These calculated values have been blurred a little, so none is exact

{"compound": "wurtzite AlN", "system": "nearest-neighbor pair of a S_N substitution and a Mg_Al substitution", "method": "approximate HSE06", "charge-conserving binding energy for Mg_Al(-1) + S_N(+1) → Mg_Al–S_N(0) [eV]": 0.93}
{"compound": "α-quartz SiO2", "system": "Si monovacancy as a nearest neighbour of S occupying one O site", "method": "approximate HSE06", "position of the +2/0 level above the VBM [eV]": 3.65}
{"compound": "bulk 2H-WSe2", "system": "Ar in interstitial configuration in the 0 charge state", "method": "approximate r2SCAN", "remark": "r2SCAN's barrier changed by -0.32 eV from the smaller supercell to the larger, so it may not be converged in the cell's size", "migration barrier (within the (0 0 1) plane) [eV]": 1.6}
{"compound": "ZrO2", "system": "As_int in charge state +5, monoclinic", "method": "approximate r2SCAN", "migration enthalpy (along [1 0 1]) [eV]": 2.62}